Machine-learning estimates, not calculations

[ML-DFT-HSE06] 4H-SiC [P6₃mc, No. 186], Ti_C-Feᵢ: binding energy (positive if they attract) (Fermi level at the valence band's top) = -0.06 eV
[surrogate DFT-HSE06] monoclinic ZrO₂, In_Zr-Sr_Zr: binding energy (positive if they attract) (In_Zr(-1) + Sr_Zr(-2) → In_Zr–Sr_Zr(-3)) = -0.23 eV
[ML-predicted DFT-HSE06] HfO2 [Pca21], Nb on Hf's site next to Sn on Hf's site: binding energy (positive if they attract) (Nb_Hf(0) + Sn_Hf(0) → Nb_Hf–Sn_Hf(0)) = 0.08 eV
[ML-DFT-HSE06] zinc-blende SiGe [F-43m], Sb on Ge's site next to interstitial N, an ordered alloy: binding energy (positive if they attract) (Sb_Ge(+1) + N_i(-1) → Sb_Ge–N_i(0)) = 0.55 eV
[ML-DFT-r2SCAN] TiO₂ [P4₂/mnm, No. 136], iodine interstitial migration, rutile, charge state +3: migration barrier = 1.36 eV
[estimated DFT-HSE06] alpha-GaN, Liᵢ-Nᵢ: binding energy (positive if they attract) (between neutral defects) = 2 eV
[ML-estimated DFT-HSE06] 2H-WSe₂ [P6₃/mmc, No. 194], Cu_W-P_Se (remark: shallow levels aren't counted): transition level above valence band (0/-1) = 0.49 eV
[ML-predicted DFT-HSE06] Cu2O [Pn-3m], Y on Cu's site next to interstitial N: binding energy (positive if they attract) (between neutral defects) = 1.49 eV
[ML-DFT-HSE06] Al₂O₃ [C2/m, No. 12], rhenium interstitial migration, θ-phase, charge state 0: migration barrier = 0.71 eV
[surrogate DFT-HSE06] bixbyite Y₂O₃, Vac_Y-Naᵢ: binding energy (positive if they attract) (v_Y(+1) + Na_i(+1) → v_Y–Na_i(+2)) = 0.95 eV
[ML-DFT-HSE06] ordered Hf₀.₅Zr₀.₅O₂ [Pc, No. 7], Be_Zr-Re_Zr, ordered alloy: binding energy (positive if they attract) (Be_Zr(+1) + Re_Zr(+3) → Be_Zr–Re_Zr(+4)) = 0.11 eV
[surrogate DFT-HSE06] zinc-blende GaP [F4̄3m, No. 216], N_P-Beᵢ: binding energy (positive if they attract) (Fermi level at the conduction band's bottom) = 0.76 eV
[ML-estimated DFT-HSE06] cubic CaF₂, Ge_Ca-Mo_Ca (remark: shallow levels aren't counted): transition level below conduction band (-2/-3) = 0.7 eV
[ML-predicted DFT-HSE06] diamond-cubic Ge, Sb_Ge-Crᵢ (remark: shallow levels aren't counted): transition level above valence band (+2/+1) = 0.38 eV
[ML-predicted DFT-HSE06] ZnTe [F-43m], vacancy of Zn next to interstitial Ni: binding energy (positive if they attract) (v_Zn(-1) + Ni_i(+1) → v_Zn–Ni_i(0)) = 1.49 eV
[ML-DFT-HSE06] zinc-blende GaAs, In_Ga-Crᵢ: binding energy (positive if they attract) (Fermi level at the conduction band's bottom) = 0.08 eV